ML-r²SCAN+rVV10 predicts that the CuCrO2(01-12) [R-3m]/MnPS3(001) [C2/m] interface has a shortest distance across of 2.9 Å.

ML-r²SCAN+rVV10 predicts that the Bi2Se3(0001) [R-3m]/InGaAs2(112) [P-4m2] [zincblende (110)] interface has a shortest distance across of 3.2 Å.

ML-r²SCAN+rVV10 predicts that the HfN(100) [Fm-3m]/YH2(111) [Fm-3m] interface has a shortest distance across of 2.0 Å.

ML-r²SCAN+rVV10 gives the WC(11-20) [P-6m2]/CuI(110) [F-43m] interface a shortest distance across of 2.0 Å.

ML-r²SCAN+rVV10 gives the Pt(110) [Fm-3m]/ZrCoBi(110) [F-43m] interface a shortest distance across of 2.5 Å.

ML-r²SCAN+rVV10 predicts that the ThP(100) [Fm-3m]/CuGaSe2(110) [I-42d] interface has a shortest distance across of 2.5 Å.

ML-r²SCAN+rVV10 gives the ThSe(100) [Fm-3m]/InSe(0001) [P-6m2] interface a shortest distance across of 3.0 Å.

ML-r²SCAN+rVV10 predicts that the SrBi2Ta2O9(100) [Cmc21]/W(110) [Im-3m] interface, lattice match 3 has a shortest distance across of 2.0 Å.

ML-r²SCAN+rVV10 gives the MgAg(110) [Pm-3m]/Dy(10-10) [P63/mmc] interface a shortest distance across of 2.9 Å.

ML-r²SCAN+rVV10 gives the Pd2B(110) [Pnnm]/MoO3(100) [Pnma] interface a shortest distance across of 2.0 Å.

ML-r²SCAN+rVV10 predicts that the ThIr5(11-21) [P6/mmm]/HfSe3(001) [P21/m] interface has a shortest distance across of 2.5 Å.

ML-r²SCAN+rVV10 predicts that the CdTe(111)B [F-43m]/Ti5Si4(001) [P41212] interface has a shortest distance across of 2.6 Å.

ML-r²SCAN+rVV10 gives the PtS(110) [P42/mmc]/Ti5Si3(0001) [P63/mcm] interface, lattice match 2 a shortest distance across of 2.3 Å.

ML-r²SCAN+rVV10 gives P4/nmm BaHBr(101) on I-42d MgGeAs2(100) a shortest distance across of 1.9 Å.

ML-r²SCAN+rVV10 gives Pnma GeSe(001) on Fd-3m Si(110) a shortest distance across of 2.3 Å.

ML-r²SCAN+rVV10 gives the ZnSe(100) [F-43m]/BN(0001) [P63/mmc] interface a shortest distance across of 2.8 Å.

ML-r²SCAN+rVV10 predicts that the BaMoO4(001) [I41/a]/Ba2MgWO6(100) [Fm-3m] interface has a shortest distance across of 2.1 Å.

ML-r²SCAN+rVV10 gives the CuInS2(110) [I-42d]/Na(100) [Im-3m] interface a shortest distance across of 2.6 Å.

ML-r²SCAN+rVV10 gives the CaO2H2(0001) [P-3m1]/RuSi(100) [P213] interface a shortest distance across of 1.9 Å.

ML-r²SCAN+rVV10 predicts that the Ti3AlN(110) [Pm-3m]/BaCu2O2(001) [I41/amd] interface, lattice match 2 has a shortest distance across of 1.9 Å.

ML-r²SCAN+rVV10 gives the CoAl(110) [Pm-3m]/YZn(110) [Pm-3m] interface a shortest distance across of 2.5 Å.

ML-r²SCAN+rVV10 predicts that the LaMg(100) [Pm-3m]/Te2O5(001) [P21] interface has a shortest distance across of 2.1 Å.

ML-r²SCAN+rVV10 predicts that the CrO2(100) [P42/mnm]/YbF3(11-1) [P21/c] interface has a shortest distance across of 2.0 Å.

ML-r²SCAN+rVV10 predicts that the NbSe2(0001) [P63/mmc]/C(110) [Fd-3m] interface, lattice match 4 has a shortest distance across of 2.2 Å.